Machine-learning estimates, not calculations

According to ML-estimated HSE06, interstitial Li next to interstitial Li in monoclinic HfO2 (space group P21/c) (remark: shallow levels aren't counted) has a transition level above valence band (+2/0) of 4.99 eV.